Estimates for ideal, clean interfaces

Crystal	Theory	Remark	Work of separation [J m⁻²]
CsCl-type NdCd(111) on an α-Pt2Si(101) substrate	surrogate r2SCAN+rVV10	-	3.05
cubic LaSn3(111) on a monoclinic MoO2(100) substrate	surrogate r2SCAN+rVV10	-	1.07
Heusler Co2FeGa(111) on a tetragonal Ni2B(110) substrate	surrogate r2SCAN+rVV10	-	6.11
monoclinic Nb6C5(021) on a cubic CsF(100) substrate	surrogate r2SCAN+rVV10	this method failed a lab check: work of separation	0.91